Crystal, Space group, Theory, Mean acoustic wave velocity [km/s]
Sc3Zn6In2Ga8Ag, #123, ML-r2SCAN meta-GGA, 2.54
ZrMn12, #139, ML-r2SCAN meta-GGA, 3.64
palladium diselenide, #160, ML-r2SCAN+rVV10, 1.96
La4RhZn, F-43m, ML-r2SCAN meta-GGA, 1.73
BaMg3Ir, #11, ML-r2SCAN meta-GGA, 1.96
Ca2Cu3Ir2B4, Fmmm, ML-r2SCAN meta-GGA, 3.39
NaZrF5, #88, ML-r2SCAN meta-GGA, 2.99
Ti4LaSi3, P4/mmm, ML-r2SCAN meta-GGA, 4.14